Estimates from a network trained on simulations for known or invented materials (not first-principles results).

We ran ML-r2SCAN on amorphous silicon zirconium aluminum oxynitride (Si0.63Zr0.22Al0.15O1.353N0.382) (remark: a learned potential made the glass) and found that its ε_s is 8.4.

We ran ML-r2SCAN+rVV10 on a neutral vacancy on the S sublattice in orthorhombic Sr2Bi2S5 (Pnma, no. 62) (S-rich growth conditions) and found that its defect formation enthalpy ΔH_f is 2.00 eV.

When TaZn2Ge3N7 (Cc) is calculated with ML-r2SCAN (remark: without LO-TO splitting), the highest Γ-point phonon frequency is 882 cm⁻¹.

When tetragonal CaHfN2 (001) (P4/nmm, no. 129) is calculated with ML-r2SCAN, the ionization energy is 3.03 eV.

When trigonal NaIr2O6 (0001) (P-31m, no. 162) is calculated with ML-r2SCAN, the electron work function is 5.24 eV.

We ran ML-r2SCAN on tetragonal Mg2CdNi2Te5 (I-4m2, no. 119) and found that its isotopically pure average lattice thermal conductivity at 300 K (r2SCAN, BTE) is 3.9 W m⁻¹ K⁻¹.

We ran ML-r2SCAN on hexagonal BiTa7O19 (P-6c2, no. 188) (remark: without LO-TO splitting) and found that its highest Γ-point phonon frequency is 960 cm⁻¹.

We ran ML-r2SCAN on Sr and Ni on each other's sites in hexagonal SrNi4Ga6 (P-6m2, no. 187) (charge: 0) and found that its antisite pair formation energy (nearby sites) is 3.85 eV.

We ran ML-r2SCAN on tetragonal Ca3Fe5Co2Ag3P5 (P4/nmm, no. 129) and found that its average linear thermal expansion coefficient at 300 K is 14.8 ppm/K.

We ran ML-r2SCAN on a learned potential's paths on migration of the C vacancy in orthorhombic Zr6SbMoC5 (Amm2, no. 38) (path: the easiest) and found that its activation energy for migration is 3.24 eV.

We ran ML-HSE06 + spin-orbit coupling on In0.25Al0.75N/In0.125Ga0.875N on Al0.5Ga0.5N(0001) (remark: this method failed a lab check) and found that its valence band offset (first layer relative to the second layer) is -0.34 eV.

We ran ML-r2SCAN on orthorhombic Sc3Ir4Si4 (Immm, no. 71) and found that its bulk modulus B_0 is 190 GPa.